Learned estimates of DFT results for possibly hypothetical materials (not first-principles results):

AgAu₃Sn (110) (Cmcm) was studied in ML-DFT (r2SCAN), where its surface energy equals 0.68 J/m2.
K₂Zn₃S₄ (121) (P2/c) was studied in ML-r²SCAN+rVV10, where its surface energy equals 0.47 J/m2.
Within ML-DFT (r2SCAN), the (301) surface of Sc2CuPt2 (P4/mbm) is found to have a surface energy of 1.48 J/m2.
Ti₃ON₂ (103) (Immm) was studied in ML-DFT (r2SCAN), where its surface energy equals 1.42 J/m2.